Read every value below as a machine-learned estimate of what the stated method would give, not as a calculation or measurement. Some random noise has been added.

Here the pair stabilization energy (energy saved by combining two neutral defects into a neutral complex) for a complex of W on the Ga sublattice and a vacant As site at nearest-neighbour separation in zinc-blende GaAs is given by estimated HSE06 as 0.6 eV.
Question: For Zn(0001) on C49-type TiSi2(001) with 0.17 ML of B between them (remark: this method has passed no lab check, and failed one on pairs that react), what is the interfacial work of separation (both surfaces relaxed, impurity retained by the one that binds it more strongly) in estimated r2SCAN+rVV10? Answer: about 1.4 J/m².
Result for the Ru(0001)/SnO2(110) (rutile structure) junction incorporating F at 4.7 atoms per nm² (remark: not checked against measurements), estimated r2SCAN level, film-substrate work of separation (including relaxation, with the impurity remaining on the surface where it is more stable): about 1.4 J/m2.
Property: relaxed film-substrate work of separation; system: Mo(110) deposited over Cl at 0.62 monolayer coverage on tetragonal zirconia-type ZrO2(001) (remark: this method failed a lab check: a work of adhesion's change between two substrates); estimated r2SCAN+rVV10 value: 0.4 J/m2.
The estimated r2SCAN functional places the segregation energy (energy change on moving the dopant from inside the semiconductor to its most stable interface site) for a single P atom replacing Si at an interface site in the amorphous ErLaO3/Si(001) stack (remark: an idealized interface; a learned potential made the glass) at -0.8 eV.
The estimated r2SCAN data give the film-substrate work of separation (including relaxation, with the impurity remaining on the surface where it is more stable) for a film of TiN(001) on Hf-ended HfB2(0001) (aluminium diboride structure) with B at an areal density of 10.8 nm^-2 at the interface (remark: not checked against measurements) as about 2.6 J/m².
The estimated HSE06 data give the neutral-interstitial binding energy for the F interstitial bound to the vacancy-centred Ga4V cluster in Ge (Fd-3m) as about 2.4 eV.
